Machine-learning estimates, not calculations

## PdCoO2(01-12) (R-3m) on top of Ta2Se(001) (P4/nmm)
surrogate r²SCAN+rVV10 results
ideal work of separation (W_sep): 0.65 J/m2

## VTc(110) (Pm-3m) on top of Pd(110) (Fm-3m)
surrogate r²SCAN+rVV10 results
ideal work of separation (W_sep): 4.48 J/m2

## R-3m HgIn(10-14) on Fm-3m CoO(100)
surrogate r²SCAN+rVV10 results
remark: this method failed a lab check: work of separation
ideal work of separation (W_sep): 0.77 J/m2

## C2/c BiVO4(010) on Pm-3m Ca3BiN(100)
surrogate r²SCAN+rVV10 results
ideal work of separation (W_sep): 1.76 J/m2

## Nb5N6(10-12) (P63/mcm) on top of GeO2(101) (P42/mnm)
surrogate r²SCAN+rVV10 results
remark: this method failed a lab check: work of separation
ideal work of separation (W_sep): 1.91 J/m2

## Mo3Si(100) (Pm-3n) on top of TiSb2(110) (I4/mcm)
surrogate r²SCAN+rVV10 results
ideal work of separation (W_sep): 2.97 J/m2

## P4/mbm Nb3Si2(100) on P3121 GeO2(10-11)
surrogate r²SCAN+rVV10 results
remark: this method failed a lab check: work of separation
ideal work of separation (W_sep): 2.88 J/m2

## PtTe(0001) (R-3m) on top of BAs(111)B (F-43m)
surrogate r²SCAN+rVV10 results
remark: this method failed a lab check: work of separation
ideal work of separation (W_sep): 0.96 J/m2

## Ag(111) in contact with Sn-terminated orthorhombic perovskite-structured CaSnO3(010)
surrogate r²SCAN+rVV10 results
remark: this method failed a lab check: a work of adhesion's change between two substrates
separation work: 1.22 J/m2

## NbBO4(100) (I41/amd) on top of GeO2(110) (P42/mnm)
surrogate r²SCAN+rVV10 results
ideal work of separation (W_sep): 0.71 J/m2

## Al(001) in contact with Ti-terminated 312 MAX-structured Ti3SiC2(0001)
surrogate r²SCAN+rVV10 results
remark: this method has passed no lab check, and failed one on pairs that react
separation work: 4 J/m2

## Pm-3m LaPd3(100) on Fm-3m ScS(100)
surrogate r²SCAN+rVV10 results
ideal work of separation (W_sep): 2.15 J/m2